1. amorphous SiO2/HfO2 with a mixed-oxide dipole layer (75% Nb, 25% W): ML-r²SCAN (remark: a learned potential made the glass; this method failed a lab check; the HfO2 is largely crystalline) ΔV_th -0.226 V
2. SeSnSrTe [Pmm2, orthorhombic], missing tin atom (v_{Sn}), at the allowed chemical potentials that minimize its formation energy: ML-r²SCAN+rVV10 with HSE06 band edges (remark: further charges may be stable) midgap formation energy -0.16 eV
3. Al2MgO6Pt [P-1, triclinic]: ML-r²SCAN modulus of rigidity (G) 90 GPa
4. Ti3C2Cl2/single-layer ZrS2 junction: ML-r²SCAN+rVV10 W_ad (unrelaxed) 0.25 J/m^2
5. amorphous Se72Zr16In6Zn6 oxide: ML-r²SCAN+rVV10 (remark: a learned potential made the glass) elastic modulus 46.6 GPa
6. TlInSe2(100) [I4/mcm]/Mg2Sn(111) [Fm-3m] heterojunction: ML-r²SCAN+rVV10 with HSE06 band edges ΔE_v (TlInSe2 relative to Mg2Sn) -1.57 eV
7. Al2GeLa2S8 [Cmc21, orthorhombic], at 300 kelvin: ML-r²SCAN phonon thermal conductivity of the isotopically pure crystal 1.83 W m-1 K-1
8. InAs0.8125P0.1875/In0.875Al0.0625Ga0.0625As on AlAs(001): ML-HSE06 + SOC (remark: this method failed a lab check) ΔE_c (In0.875Al0.0625Ga0.0625As relative to InAs0.8125P0.1875) 0.01 eV
9. BrHf3Mg2N5 [P3, trigonal]: ML-r²SCAN predicted band-gap energy 2.07 eV
10. B5O12Y3 [Pnma, orthorhombic]: ML-r²SCAN+rVV10 electron effective mass 1.90 m₀
11. Ba2InGaO5 [Imma], (112) surface, from the bulk band edges: ML-HSE06 ionization energy 5.51 eV
12. Fr3GeP6Ru9 [Amm2, orthorhombic]: ML-r²SCAN free-carrier plasma frequency 2.57 eV
13. Ti2AlC(0001) [P63/mmc] on a BaCu2O2(100) [I41/amd] substrate: ML-r²SCAN+rVV10 (remark: this method failed a lab check) work of separation (WoS) 3.16 J/m^2
14. P6Sb4Se18 [P21/c, monoclinic], (010) surface plane, from the bulk band edges: ML-HSE06 ionization energy 6.12 eV
15. PbTiO3(100) [P4mm] on a TiSi2(010) [Fddd] substrate, lattice match 4: ML-r²SCAN+rVV10 (remark: this method failed a lab check) work of separation (WoS) 1.56 J/m^2
16. Hg2S3Sr [P-3m1, trigonal], substitutional nitrogen on the sulfur site (N_{S}): ML-HSE06 (remark: further charges may be stable) (0/1-) thermodynamic transition level above the valence band edge 0.87 eV
17. Ba4O12Si3Ti [Aem2, orthorhombic], carriers: holes: ML-HSE06 with spin-orbit coupling where it matters, averaged at 300 K, over all directions average effective mass of holes with the HSE06 hybrid functional 4.9 m₀
18. HfN20Ti3Y16 [P-3m1, trigonal]: ML-r²SCAN modulus of rigidity (G) 131 GPa
19. HfOs2 [P63/mmc], (10-10) surface: ML-r²SCAN surface energy 2.89 J/m^2
20. Ag(100) [Fm-3m]/B6O(10-11) [R-3m], lattice match 2: ML-r²SCAN+rVV10 with HSE06 band edges (remark: this method failed a lab check) n-type SBH 1.70 eV
21. ZnS(001) covered by Zr2Rh: ML-r²SCAN interface energy -0.58 J/m^2
22. Hf14Mg28Y3Zn3 [P-6m2, hexagonal]: ML-r²SCAN modulus of rigidity (G) 35.4 GPa
23. Si1−xGex (x = 0.84375)/InxAl1−xAs (x = 0.4375) heterojunction, pseudomorphic on Si0.3125Ge0.6875(001): ML-HSE06 + SOC (remark: this method failed a lab check) ΔE_v (Si0.15625Ge0.84375 relative to In0.4375Al0.5625As) 0.59 eV
24. CaCuO6Sn2 [C2/m, monoclinic]: ML-r²SCAN+U modulus of rigidity (G) 45.1 GPa
25. Cd3IrO6 [R3, rhombohedral]: ML-r²SCAN, quasi-harmonic to first order r2SCAN-calculated average linear thermal expansivity at T = 300 K 7.7 ×10⁻⁶ K⁻¹
26. β-In0.5Ga1.5O3/β-Al0.25In0.5Ga1.25O3 on β-Ga2O3(001): an ML model of a dielectric-dependent hybrid + SOC (remark: this method failed a lab check) ΔE_c (β-Al0.25In0.5Ga1.25O3 relative to β-In0.5Ga1.5O3) 0.14 eV
27. N9O2Ti6 [R-3m, rhombohedral], (0001) surface plane: ML-r²SCAN work function 6.53 eV
28. Fe2O(PO4) [C2/c]: ML-r²SCAN+U and PBEsol+U high-frequency dielectric constant 7.57
29. TiSi2(010) [Fddd] on a HfRu(100) [Pm-3m] substrate: ML-r²SCAN+rVV10 (remark: this method failed a lab check) work of separation (WoS) 4.39 J/m^2
30. a-La0.73Al0.27O1.5: ML-r²SCAN (remark: a learned potential made the glass) DC dielectric constant 22.0
31. CaZrZnSnO6 [P312], (11-22) surface: ML-r²SCAN ionization energy 6.29 eV
32. Al2O7Rb2Sb2 [P-3m1, trigonal]: ML-r²SCAN enthalpy of formation -2.35 eV per atom